Crystal & Space group & Functional & Formation energy from the elements [eV per atom] \\
\hline
La6Y4Ga2Au3Se5 & I4/mmm & ML-r2SCAN meta-GGA & -1.50 \\